Neural-network predictions for materials that may not exist (not calculations).

tetragonal YSi₂ (001) on top of orthorhombic CaB₂O₄ (001) by ML-r2SCAN+rVV10 with HSE06 band edges (remark: this method failed a lab check) → Φ_Bn 2.98 eV
W (110) (Im-3m) on top of rhombohedral BaSnF₆ (01-12) by ML-r2SCAN+rVV10 with HSE06 band edges (remark: this method failed a lab check) → Φ_Bn 1.22 eV
cubic K (110) on top of cubic ZnTe (100) by ML-r2SCAN+rVV10 with HSE06 band edges (remark: this method failed a lab check) → Φ_Bn 0.71 eV
hexagonal Ta₄AlC₃ (0001) on top of monoclinic ZrS₃ (001) by ML-r2SCAN+rVV10 with HSE06 band edges (remark: this method failed a lab check) → Φ_Bn 0.00 eV
orthorhombic CuSe₂ (101) on top of tetragonal CuGaSe₂ (101) by ML-r2SCAN+rVV10 with HSE06 band edges (remark: this method failed a lab check) → Φ_Bn 0.87 eV
P-3m1 Ti2O(01-11) on Fm-3m CaS(100), fit 2 by ML-r2SCAN+rVV10 with HSE06 band edges (remark: this method failed a lab check) → Φ_Bn 0.33 eV
Pmmn Ag3Sn(100) on P42/mnm ZnSb2O6(101) by ML-r2SCAN+rVV10 with HSE06 band edges (remark: this method failed a lab check) → Φ_Bn -0.18 eV
cubic PrH₂ (111) on top of cubic Rb₂S (110), lattice match 3 by ML-r2SCAN+rVV10 with HSE06 band edges (remark: this method failed a lab check; 4f levels left out) → Φ_Bn 0.20 eV
cubic Co₂MnSi (110) on top of triclinic Te₃SeO₈ (001) by ML-r2SCAN+rVV10 with HSE06 band edges (remark: this method failed a lab check) → Φ_Bn 1.57 eV
hexagonal ThNi₂ (10-10) on top of tetragonal K₂HgO₂ (110) by ML-r2SCAN+rVV10 with HSE06 band edges (remark: this method failed a lab check) → Φ_Bn 0.65 eV
hexagonal Pd₂Si (10-10) on top of SiO₂ (101) (I-42d) by ML-r2SCAN+rVV10 with HSE06 band edges (remark: this method failed a lab check) → Φ_Bn 3.46 eV
Fm-3m ErSb(100) on Pmc21 AlInN2(010) [wurtzite (10-10)] by ML-r2SCAN+rVV10 with HSE06 band edges (remark: this method failed a lab check; 4f levels left out) → Φ_Bn 0.63 eV
cubic YRh₂ (110) on top of tetragonal LaCuOSe (100) by ML-r2SCAN+rVV10 with HSE06 band edges (remark: this method failed a lab check) → Φ_Bn 1.41 eV
orthorhombic NbB (010) on top of trigonal CaZn₂P₂ (0001) by ML-r2SCAN+rVV10 with HSE06 band edges (remark: this method failed a lab check) → Φ_Bn 0.65 eV
monoclinic MoTe₂ (001) on top of orthorhombic Gd₃NbO₇ (010) by ML-r2SCAN+rVV10 with HSE06 band edges (remark: this method failed a lab check; 4f levels left out) → Φ_Bn 1.93 eV
monoclinic Pt₆Si₅ (001) on top of cubic BaSe (100) by ML-r2SCAN+rVV10 with HSE06 band edges (remark: this method failed a lab check) → Φ_Bn 0.83 eV
hexagonal Ti₂InN (0001) on top of BiNbO₄ (010) (Pbcn) by ML-r2SCAN+rVV10 with HSE06 band edges (remark: this method failed a lab check) → Φ_Bn 0.60 eV
I4/mcm Fe2B(101) on I4/mcm AgAuF4(101) by ML-r2SCAN+rVV10 with HSE06 band edges (remark: this method failed a lab check) → Φ_Bn 1.03 eV
cubic NbN (100) on top of cubic ZrOS (110) by ML-r2SCAN+rVV10 with HSE06 band edges (remark: this method failed a lab check) → Φ_Bn 0.76 eV
orthorhombic PtGe (001) on top of trigonal BaMg₂Sb₂ (0001) by ML-r2SCAN+rVV10 with HSE06 band edges (remark: this method failed a lab check) → Φ_Bn 0.58 eV
tetragonal CuMnAs (001) on top of orthorhombic SiSe₂ (010) by ML-r2SCAN+rVV10 with HSE06 band edges (remark: this method failed a lab check) → Φ_Bn 0.86 eV
hexagonal Nb₃Te₄ (10-10) on top of cubic C (100) by ML-r2SCAN+rVV10 with HSE06 band edges (remark: this method failed a lab check) → Φ_Bn 4.04 eV
Fm-3m DyH2(111) on Immm RbO(011) by ML-r2SCAN+rVV10 with HSE06 band edges (remark: this method failed a lab check; 4f levels left out) → Φ_Bn 2.48 eV
cubic Na (100) on top of monoclinic HfZrO₄ (001) [ferroelectric hafnia (100)], lattice match 2 by ML-r2SCAN+rVV10 with HSE06 band edges (remark: this method failed a lab check) → Φ_Bn 0.75 eV
P63/mmc C(0001) on Pmc21 AlGaN2(110) [wurtzite (10-10)], fit 3 by ML-r2SCAN+rVV10 with HSE06 band edges (remark: this method failed a lab check) → Φ_Bn 2.41 eV
cubic TbZn (100) on top of trigonal La₂O₂Se (0001) by ML-r2SCAN+rVV10 with HSE06 band edges (remark: this method failed a lab check; 4f levels left out) → Φ_Bn 0.55 eV
cubic TiTc (110) on top of trigonal CaZn₂As₂ (10-11) by ML-r2SCAN+rVV10 with HSE06 band edges (remark: this method failed a lab check) → Φ_Bn 0.55 eV
cubic ZrC (100) on top of tetragonal AgTaF₆ (001) by ML-r2SCAN+rVV10 with HSE06 band edges (remark: this method failed a lab check) → Φ_Bn 1.31 eV
cubic PrMg₂ (111) on top of cubic CdSe (110) by ML-r2SCAN+rVV10 with HSE06 band edges (remark: this method failed a lab check; 4f levels left out) → Φ_Bn -0.30 eV
hexagonal TaSi₂ (10-10) on top of cubic CaS (100) by ML-r2SCAN+rVV10 with HSE06 band edges (remark: this method failed a lab check) → Φ_Bn 0.84 eV
P42/mnm IrO2(101) on I4/mmm La2O2Te(101) by ML-r2SCAN+rVV10 with HSE06 band edges (remark: this method failed a lab check) → Φ_Bn 2.34 eV
tetragonal YSi₂ (103) on top of cubic SnF₃ (111) by ML-r2SCAN+rVV10 with HSE06 band edges (remark: this method failed a lab check) → Φ_Bn 0.98 eV